monoclinic Rb$_{3}$GeS$_{3}$ (space group C2/m), pair of Rb_S and S_Rb antisite defects, charge: 0 / ML-r2SCAN+rVV10 / formation energy of a close antisite pair: 3.96 eV
Be2SnAs6 (space group C2/m), Be and Sn on each other's sites, charge: 0 / ML-r2SCAN+rVV10 / formation energy of a close antisite pair: 0.88 eV
tetragonal Cu$_{4}$Ni$_{5}$P$_{4}$S (space group P4$_{2}$/mnm), pair of S_Cu and Cu_S antisite defects, charge: 0 / ML-DFT-r2SCAN / formation energy of a close antisite pair: 2.57 eV
tetragonal Ca$_{2}$Ag$_{2}$NiO$_{2}$Se$_{2}$ (space group I4/mmm), pair of Ag_Ni and Ni_Ag antisite defects, charge: 0 / ML-DFT-r2SCAN / formation energy of a close antisite pair: 0.89 eV
chalcopyrite BeGeAs$_{2}$, pair of Ge_Be and Be_Ge antisite defects, charge: 0 / ML-r2SCAN+rVV10 / formation energy of a close antisite pair: 1.12 eV
tetragonal Ti$_{2}$Sb (space group I4/mmm), pair of Sb_Ti and Ti_Sb antisite defects, charge: 0 / ML-DFT-r2SCAN / formation energy of a close antisite pair: 3.55 eV
orthorhombic Nb$_{2}$Ni$_{2}$Si$_{3}$ (space group Cmcm), pair of Ni_Si and Si_Ni antisite defects, charge: 0 / ML-DFT-r2SCAN / formation energy of a close antisite pair: 1.66 eV
monoclinic Ca$_{3}$GaN$_{3}$ (space group P2$_{1}$/c), pair of Ga_Ca and Ca_Ga antisite defects, charge: 0 / ML-DFT-r2SCAN / formation energy of a close antisite pair: 2.98 eV
Zn3CoSe4 (space group Pmc21), Se and Co on each other's sites, charge: 0 / ML-DFT-r2SCAN / formation energy of a close antisite pair: 5.00 eV
MnFe2B3 (space group Pmma), Mn and B on each other's sites, charge: 0 / ML-DFT-r2SCAN / formation energy of a close antisite pair: 3.33 eV
orthorhombic SrMgSi (space group Pnma), pair of Mg_Sr and Sr_Mg antisite defects, charge: 0 / ML-DFT-r2SCAN / formation energy of a close antisite pair: 1.66 eV
tetragonal MgY$_{2}$SiN$_{4}$ (space group I$\bar{4}$2m), pair of Y_Mg and Mg_Y antisite defects, charge: 0 / ML-DFT-r2SCAN / formation energy of a close antisite pair: 1.06 eV
trigonal Mg$_{14}$AlSnRu$_{5}$Pt (space group P3m1), pair of Al_Sn and Sn_Al antisite defects, charge: 0 / ML-DFT-r2SCAN / formation energy of a close antisite pair: -0.05 eV
monoclinic CsCeCr$_{2}$O$_{8}$ (space group C2/m), pair of Cr_Ce and Ce_Cr antisite defects, charge: 0 / ML-r2SCAN+U / formation energy of a close antisite pair: 3.06 eV
tetragonal ScCo$_{2}$Ge$_{2}$ (space group I4/mmm), pair of Co_Ge and Ge_Co antisite defects, charge: 0 / ML-DFT-r2SCAN / formation energy of a close antisite pair: 2.38 eV
YTeF (space group P4/nmm), F and Te on each other's sites, charge: 0 / ML-DFT-r2SCAN / formation energy of a close antisite pair: 2.91 eV